Within ML-HSE06, a Ge_P center in rhombohedral Al₁₇Si₂P₁₇ (space group R3m, #160) (remark: further charges may be stable) is found to have a (0/-1) thermodynamic transition level above the valence band edge of 0.40 eV.